Values estimated by a neural network for real and hypothetical materials (not calculations):

| formula | method | remark | Ec − EF at the interface [eV] |
|---|---|---|---|
| LaPb3–F-terminated diamond(001) interface | ML-r²SCAN with HSE06 band edges | this method failed a lab check | 0.62 |
| Hf5Ge3–GaN(0001) interface | ML-r²SCAN with HSE06 band edges | this method failed a lab check | 0.42 |
| LaGe–Ge(001) interface | ML-r²SCAN with HSE06 band edges | this method failed a lab check | 0.40 |
| Nb3In–3C-SiC(001) interface | ML-r²SCAN with HSE06 band edges | this method failed a lab check | 0.38 |
| TaRu–BeTe(001) interface | ML-r²SCAN with HSE06 band edges | this method failed a lab check | 1.92 |
| V3Ge–3C-SiC(001) interface | ML-r²SCAN with HSE06 band edges | this method failed a lab check | 0.33 |
| Nb4N5 on c-BN(001) | ML-r²SCAN with HSE06 band edges | this method failed a lab check | 3.25 |
| HfGa3–3C-SiC(001) interface | ML-r²SCAN with HSE06 band edges | this method failed a lab check | 0.45 |